# A fitted model's guesses (not first-principles results)

1. amorphous Si25Ga12Se53Ge10: ML-r²SCAN+D3 (remark: a learned potential made the glass) formation energy -0.33 eV/atom
2. ThFe₄Co₃Ni₃P₅ (R3̄m): ML-r2SCAN energy of formation -0.57 eV/atom
3. Ca₂Ga₇Zn (P4̄m2): ML-r2SCAN plasma frequency 4.85 eV
4. CuInZrSe2O (P-3m1): ML-r²SCAN+rVV10 bulk modulus 55 GPa
5. melt-quenched amorphous Al₂₄Y₁₀.₇Mg₉.₈O₄₂.₇N₁₂.₈: ML-r²SCAN+rVV10 (remark: a learned potential made the glass) density 3.65 g/cm³
6. Al(001) on HfN(110) (rock salt structure): ML-r²SCAN+rVV10 (remark: this method failed a lab check) work of separation 2.89 J/m²
7. HfNbAuC (R3m): ML-r2SCAN bulk modulus 181 GPa
8. Nb₂ZrN₃ (P6̄m2): ML-r2SCAN shear modulus 183 GPa